Estimates, from a fitted model

Table. ML-estimated Debye temperature [K].
Cu2.1Sb1.9: 250
RbSbCS: 150
CrS0.83BrO0.17: 240
EuGaRh3: 250
Ca0.74Sr0.26Pd3P: 240
AuRh4Tb: 280
GaLi6Na3P4: 450
Hf3Ga: 260
Pd0.49Rh0.51 (Fm-3m): 380
Cs2Sn0.8Ge0.2Cl6: 130
Ga8CoYb2: 290
V3Mg: 360
ZrTa4Ni3Te17: 170
Ca0.19Na0.81CuO2: 420
Al0.4Co1.6: 430
Ge0.94Ti0.06O2: 500